Compound & Space group & Method & Remark & Result \\
\hline
AgZn2TlTe4 & I-42m & ML-r²SCAN+rVV10 & - & formation energy per atom -0.3 eV per atom \\
SrBaS3 & #58 & ML-r²SCAN+rVV10 & - & effective mass of a hole (m*h) 1.6 m_e \\
GdPtBa2O6 & #225 & ML-DFT (r2SCAN) & - & modulus of elasticity in shear 68 GPa \\
Ta2Mn3O8 & #126 & ML-HSE06, on the structure from r²SCAN+U & - & ion-clamped dielectric constant from the HSE06 hybrid functional 4.0 \\
a-In34Ge31Se35 & - & ML-DFT (r2SCAN) & a learned potential made the glass & static dielectric constant 26 \\
Ir6Ta & #176 & ML-DFT (r2SCAN) & - & formation energy per atom -0.4 eV per atom \\
Hf2P & #58 & ML-DFT (r2SCAN) & without LO-TO splitting & highest optical phonon frequency at Γ 349 cm^-1 \\
cubic ZrB12(100) on a cubic Pd3Sn(100) substrate & - & ML-r²SCAN+rVV10 & this method failed a lab check & W_sep 3.8 J/m^2 \\